These calculated values have been blurred a little, so none is exact

monoclinic hafnium oxide, complex of niobium replacing hafnium and barium replacing hafnium by approximate HSE06 => pair binding energy for (Ba$_{Hf}$–Nb$_{Hf}$)$^{-}$ formed from Ba$_{Hf}^{2-}$ + Nb$_{Hf}^{+}$ (energy cost of separating the pair) 0.23 eV